## terbium ruthenium boride (Tb2RuB6) [Pbam], (031) facet
ML-r²SCAN results
work function φ: 3.67 eV

## cadmium platinum oxide (CdPtO3) [R-3], T/K = 300
ML-r²SCAN results
phonon thermal conductivity of the isotopically pure crystal: 11.2 W/(m K)